Machine-learning estimates, not calculations

compound	symmetry	case	theory	result
α-quartz silica	P3₂21, trigonal	complex formed by I incorporated on the O sublattice and a H interstitial	estimated HSE06	association energy for neutral pair from neutral constituents (positive means attraction) 3.77 eV
polar orthorhombic hafnium oxide	Pca2₁, orthorhombic	complex formed by W incorporated on the Hf sublattice and Zr incorporated on the Hf sublattice	ML-predicted HSE06	association energy for W_Hf′ + Zr_Hf× ⇌ (W_Hf-Zr_Hf)′ (positive means attraction) 0.02 eV
rutile titanium dioxide	P4₂/mnm, tetragonal	complex formed by a H interstitial and a Mn interstitial	estimated HSE06	association energy for neutral pair from neutral constituents (positive means attraction) 0.21 eV
La2O3	P-3m1	Re migration by the interstitial mechanism, hexagonal, charge +3	ML-predicted r2SCAN	migration barrier 1.83 eV